# A fitted model's guesses for known or invented materials (not simulated directly)

[ML-r2SCAN] CdZnTe₂ (001) contacted by TiAl: interfacial energy σ = 0.58 J m-2
[ML-r2SCAN] Si (111) contacted by TiS, with segregated S: interfacial energy σ = 0.61 J m-2
[ML-r2SCAN] GaSb (110) contacted by Pt₇Cu: interfacial energy σ = -0.69 J m-2
[ML-r2SCAN] ScB2 on InGaAs2(001): interfacial energy σ = 0.85 J m-2
[ML-r2SCAN] 3C-SiC (110) contacted by VP: interfacial energy σ = 2.68 J m-2
[ML-r2SCAN] AlP (001) contacted by Mo₃Ga: interfacial energy σ = 1.43 J m-2
[ML-r2SCAN] ZnS (110) contacted by ZrRu: interfacial energy σ = 0.36 J m-2
[ML-r2SCAN] ZnO (000-1) contacted by NbPt₂: interfacial energy σ = 0.85 J m-2
[ML-r2SCAN] Si (001) contacted by RhSn₂: interfacial energy σ = 0.70 J m-2
[ML-r2SCAN] Nb3Pt on GaN(000-1): interfacial energy σ = 0.90 J m-2
[ML-r2SCAN] diamond (001) contacted by TiSe: interfacial energy σ = 3.92 J m-2
[ML-r2SCAN] SiGe (001) contacted by ZrGa₂: interfacial energy σ = 0.84 J m-2